Machine-learning estimates for real and hypothetical materials (not first-principles results).

Within ML-r²SCAN, amorphous Si61Zr25B8Co6 (remark: a learned potential made the glass) is found to have a density ρ of 5.0 g cm⁻³.
Within ML-r²SCAN+rVV10, amorphous Sb52As23Te25 (remark: a learned potential made the glass) is found to have a density ρ of 5.9 g cm⁻³.
amorphous 65SnO2–21GeO2–14ZnO (mol%) was studied in ML-r²SCAN+rVV10 (remark: a learned potential made the glass), where its density ρ equals 6.0 g cm⁻³.
amorphous Zr74Al23P3 was studied in ML-r²SCAN (remark: a learned potential made the glass), where its density ρ equals 5.8 g cm⁻³.
Within ML-r²SCAN+rVV10, amorphous 76.1ZnO–8.5In2O3–5.1Ga2O3–10.2SnO2 (mol%) (remark: a learned potential made the glass) is found to have a density ρ of 5.9 g cm⁻³.
amorphous Si71Sr29 oxide was studied in ML-r²SCAN+rVV10 (remark: a learned potential made the glass), where its density ρ equals 3.0 g cm⁻³.
amorphous Si56Nb19Zn16Na9 oxide was studied in ML-r²SCAN+rVV10 (remark: a learned potential made the glass), where its density ρ equals 3.1 g cm⁻³.
amorphous Hf84La12Si4 oxide was studied in ML-r²SCAN+rVV10 (remark: a learned potential made the glass), where its density ρ equals 8.8 g cm⁻³.